Estimates, from a fitted model

# ML-estimated bandgap [eV]; ML-estimated elastic modulus E [GPa]; ML-estimated Debye temperature θ_D [K]; ML-estimated modulus of rigidity [GPa]
Cu2ZnSn0.37Ge0.63Se4: 1.19 71 257 26.9
SmCuSbSe$_3$: 1.15 58 210 23.0
MnNiBi$_2$O$_6$: 1.39 143 331 58
CuBiCr$_4$Se$_8$: 0.59 76 243 29.6
Cs$_{0.25}$K$_{0.75}$InSn$_2$S$_6$: 2.26 37.4 206 14.6
CdSe$_{0.95}$S$_{0.05}$ (#216): 1.74 43.0 183 15.8
Ba$_2$ZnO$_2$Br$_2$ (#139): 3.60 58 225 22.5
Rb$_4$MnCr$_2$Br$_{12}$ (#166): 2.00 22.0 149 8.8
Cu1.5Co0.5O: 1.98 66 267 24.7
Zn$_{0.3}$Cd$_{0.7}$Se (#216): 1.89 51 205 18.7
As4Cd2Tl3: 0.24 50 160 19.8
Ca$_2$NiO$_2$Br$_2$: 3.04 65 271 25.7
K$_{0.2}$Rb$_{0.8}$Ta$_5$O$_{13}$: 3.95 133 321 47.5
CdCu2(AsS3)2: 1.66 50.0 250 19.0
KAlSe2: 3.54 26.3 191 10.4
Ga$_{0.71}$In$_{0.29}$As$_{0.4}$Sb$_{0.6}$: 0.54 80 263 32.4
CdHgMgTe$_3$: 1.36 36.2 155 13.5
P$_{0.2}$Sb$_{0.8}$B$_6$: 2.94 354 871 157
K3ErSi1.9Ge0.1O7: 5.76 95 419 37.1
Cs$_{0.5}$In$_{0.5}$Br: 2.84 15.4 112 5.9
Cr(SH)2: 2.38 41.1 288 16.1
Ti$_7$Cr$_2$O$_{15}$: 0.47 212 654 82
hollandite RbV$_4$O$_8$: 0.51 145 487 56
CsHg$_3$SbO$_6$: 2.66 47.8 165 17.8
SnIn$_6$Se$_{10}$ (#154): 1.71 36.2 175 13.9
BaCeCuSe3: 1.71 61 214 23.8
Al$_{0.2}$In$_{0.8}$As: 0.84 76 261 30.9
In$_4$Hg$_5$S$_{11}$: 2.09 43.0 174 16.0
Ge$_{0.41}$Pb$_{0.59}$Se: 0.66 42.9 170 16.7
Sr$_{1.4}$Ba$_{0.6}$SnSe$_4$: 1.99 42.5 186 16.6
MgAs$_2$: 1.58 52 267 19.6
K$_9$B$_2$Sb$_6$Br$_{33}$: 2.55 13.9 125 5.5